Q: What does ML-r2SCAN+rVV10 give for GaZn$_2$LiS$_4$ (P2)?
A: The E$_f$ is -1.1 eV per atom.

Task: estimate the ML-r2SCAN+rVV10 with HSE06 band edges result for P-3m1 Rb2PtC2(10-10) on Fm-3m RbI(110).
Answer: valence band offset E$_v$(Rb$_2$PtC$_2$) − E$_v$(RbI) 3.3 eV

Q: What does ML-r²SCAN give for LiGa2TaN4 (Pc)?
A: The E$_f$ is -0.9 eV per atom.

Q: What does ML-r2SCAN+rVV10 give for AlNaK$_2$Sb$_2$ (Ibam)?
A: The bulk modulus B is 22 GPa.

Q: What does ML-r2SCAN+U give for B$_2$CdMnO$_6$ (C2/m)?
A: The electron band mass is 8 m_e.

Q: What does ML-r²SCAN give for Zn$_5$Mn$_{10}$As$_6$N$_4$ (P321)?
A: The G is 45 GPa.

Q: What does ML-HSE06 give for ZrSr$_3$O$_5$ (P-6m2)?
A: The estimated E$_{gap}$ is 3.8 eV.

Q: What does ML-r²SCAN give for FeLi$_7$N$_4$ (Fmmm)?
A: The electrical resistivity at 300 K is 72 μΩ-cm.

Q: What does ML-r²SCAN give for Ca3Zn3Ir2Pd2Pt4W4 (I4mm)?
A: The G is 62 GPa.

Task: estimate the ML-r2SCAN+rVV10 result for ML SnSe on a TiC(100) electrode.
Answer: ideal work of separation (unrelaxed) 0.7 J m⁻²

Q: What does ML-r²SCAN give for Li4TlF7 (F-43m)?
A: The m$_h$* is 8 m_e.

Q: What does ML-r²SCAN give for a largely disordered Tl$_3$Ir/amorphous HfSiO$_4$ gate stack, with 7 interfacial O atoms per nm² (remark: a learned potential made the glass; this method failed a lab check)?
A: The effective work function (EWF) is 5.1 eV.